ML estimates for possibly hypothetical materials (not simulated directly).

Task: estimate the ML-r2SCAN+rVV10 result for an orthorhombic RbO(011)/orthorhombic Ca₂Si(001) stack (remark: this method failed a lab check).
Answer: work of separation 0.55 J m-2

Q: What does ML-r2SCAN+rVV10 give for Pnma LaAsTe(001) on Pbca PdSe2(001) (remark: this method failed a lab check)?
A: The work of separation is 0.65 J m-2.

Task: estimate the ML-r2SCAN+rVV10 result for a cubic LuMg(100)/rhombohedral MgAl₂Se₄(0001) stack (remark: this method failed a lab check).
Answer: work of separation 1.05 J m-2

Task: estimate the ML-r2SCAN+rVV10 result for a tetragonal TaP(001)/hexagonal Nb₂AlC(0001) stack (remark: this method failed a lab check).
Answer: work of separation 5.43 J m-2